Approximate values from a learned model for materials that may not exist

With ML-r²SCANh, we obtain for SrLaCuS3 (Pnma) (remark: without LO-TO splitting) an ω_max(Γ) of 304 1/cm.